Estimates for ideal, clean interfaces

P63/mmc Hf2S(10-10) on P42/mnm MgF2(110) was studied in estimated r²SCAN+rVV10 (remark: this method failed a lab check: work of separation), where its ideal work of separation (W_sep) equals 0.48 J m⁻².
Hf5Te4(110) [I4/m] covered by Al(110) [Fm-3m] was studied in estimated r²SCAN+rVV10, where its ideal work of separation (W_sep) equals 1.05 J m⁻².
MgAl2Se4(0001) [R-3m] covered by Ir(100) [Fm-3m] was studied in estimated r²SCAN+rVV10 (remark: this method failed a lab check: work of separation), where its ideal work of separation (W_sep) equals 1.13 J m⁻².
I41/amd YSi2(001) on Fm-3m BaTe(100) was studied in estimated r²SCAN+rVV10 (remark: this method failed a lab check: work of separation), where its ideal work of separation (W_sep) equals 0.58 J m⁻².
CdUO4(010) [Cmmm] covered by NiGe(001) [Pnma] was studied in estimated r²SCAN+rVV10 (remark: this method failed a lab check: work of separation), where its ideal work of separation (W_sep) equals 0.88 J m⁻².
the Cu(111)/diamond-type C(001) interface was studied in estimated r²SCAN+rVV10 (remark: this method failed its lab check), where its separation work equals 2.69 J m⁻².
I4/mcm W5Si3(101) on Fm-3m Pb(111) was studied in estimated r²SCAN+rVV10, where its ideal work of separation (W_sep) equals 2 J m⁻².
Within estimated r²SCAN+rVV10, Li2S(110) [Fm-3m] covered by SnO2(100) [P42/mnm] is found to have an ideal work of separation (W_sep) of 0.97 J m⁻².